Surrogate-model predictions

## CaUO<sub>4</sub>(01-12) [R-3m] with a PdHg(101) [P4/mmm] overlayer
surrogate r2SCAN+rVV10 results
remark: this method failed a lab check: work of separation
ideal work of separation: 0.61 J/m^2

## CaCO<sub>3</sub>(0001) [R-3c] with a MnTiO<sub>3</sub>(0001) [R-3] overlayer
surrogate r2SCAN+rVV10 results
ideal work of separation: 1.22 J/m^2

## P63/m Nb3S4(11-20) on I41md NbAs(001)
surrogate r2SCAN+rVV10 results
ideal work of separation: 2.7 J/m^2

## Y<sub>2</sub>Si<sub>2</sub>O<sub>7</sub>(110) [C2/m] with a Pt(100) [Fm-3m] overlayer
surrogate r2SCAN+rVV10 results
remark: this method failed a lab check: work of separation
ideal work of separation: 1.21 J/m^2

## SrCuAs(10-10) [P6<sub>3</sub>/mmc] with a ScSi(010) [Cmcm] overlayer
surrogate r2SCAN+rVV10 results
remark: this method failed a lab check: work of separation
ideal work of separation: 1.45 J/m^2

## Fd-3m YPt2(110) on R-3m CaCN2(01-12)
surrogate r2SCAN+rVV10 results
remark: this method failed a lab check: work of separation
ideal work of separation: 1.12 J/m^2

## NiB(111) [Cmcm] with an Y<sub>4</sub>C<sub>5</sub>(010) [Pbam] overlayer
surrogate r2SCAN+rVV10 results
ideal work of separation: 2.82 J/m^2

## Bi<sub>2</sub>O<sub>2</sub>Se(103) [I4/mmm] with a CrB(010) [Cmcm] overlayer
surrogate r2SCAN+rVV10 results
remark: this method failed a lab check: work of separation
ideal work of separation: 2.37 J/m^2

## PbS(100) [Fm-3m] with a TaN(10-11) [P-6m2] overlayer
surrogate r2SCAN+rVV10 results
remark: this method failed a lab check: work of separation
ideal work of separation: 2.81 J/m^2

## P63/mmc YCuO2(10-10) on I4/mmm Th2N2Te(101)
surrogate r2SCAN+rVV10 results
ideal work of separation: 0.97 J/m^2

## Bi<sub>2</sub>Te<sub>3</sub>(0001) [R-3m] with a ZrN(100) [Fm-3m] overlayer
surrogate r2SCAN+rVV10 results
remark: this method failed a lab check: work of separation
ideal work of separation: 0.95 J/m^2

## Fm-3m Ac(111) on Fm-3m NaBr(110)
surrogate r2SCAN+rVV10 results
remark: this method failed a lab check: work of separation
ideal work of separation: 0.49 J/m^2

## InTe(100) [Fm-3m] with a NbC(100) [Fm-3m] overlayer
surrogate r2SCAN+rVV10 results
ideal work of separation: 1.11 J/m^2

## Co<sub>2</sub>MnSn(100) [Fm-3m] with an YPt<sub>3</sub>(110) [Pm-3m] overlayer
surrogate r2SCAN+rVV10 results
ideal work of separation: 4.47 J/m^2

## Ru(0001) [P6<sub>3</sub>/mmc] with a MoB<sub>2</sub>(10-11) [R-3m] overlayer
surrogate r2SCAN+rVV10 results
ideal work of separation: 5.08 J/m^2

## orthorhombic ZrO2(100)/rhombohedral BaSnF6(01-12)
surrogate r2SCAN+rVV10 results
ideal work of separation: 1.11 J/m^2

## CdF<sub>2</sub>(111) [Fm-3m] with a WS<sub>2</sub>(0001) [P6<sub>3</sub>/mmc] overlayer
surrogate r2SCAN+rVV10 results
ideal work of separation: 0.27 J/m^2

## Pm-3n W(111) on Fd-3m YNi2(100)
surrogate r2SCAN+rVV10 results
ideal work of separation: 4.39 J/m^2

## Th<sub>3</sub>N<sub>4</sub>(0001) [R-3m] with an AuSn<sub>4</sub>(001) [Ccce] overlayer
surrogate r2SCAN+rVV10 results
remark: this method failed a lab check: work of separation
ideal work of separation: 1.01 J/m^2

## Ru(0001)/CaTiO<sub>3</sub>(100) interface
surrogate r2SCAN+rVV10 results
remark: this method failed a lab check: a work of adhesion's change between two substrates
ideal work of separation: 1.2 J/m^2

## Al<sub>3</sub>Sc(111)/CoSi<sub>2</sub>(110) interface
surrogate r2SCAN+rVV10 results
remark: this method has passed no lab check, and failed one on pairs that react
ideal work of separation: 2.78 J/m^2

## Ir(111)/B-ended NbB<sub>2</sub>(0001) interface
surrogate r2SCAN+rVV10 results
remark: this method has passed no lab check, and failed one on pairs that react
ideal work of separation: 4.48 J/m^2

## ZrO<sub>2</sub>(110) [Pca2<sub>1</sub>] with a Cu<sub>2</sub>SnTe<sub>3</sub>(010) [Imm2] overlayer
surrogate r2SCAN+rVV10 results
remark: this method failed a lab check: work of separation
ideal work of separation: 0.5 J/m^2

## Pt(111) on ZrSiO4(100) (zircon structure)
surrogate r2SCAN+rVV10 results
remark: this method failed a lab check: a work of adhesion's change between two substrates
ideal work of separation: 0.99 J/m^2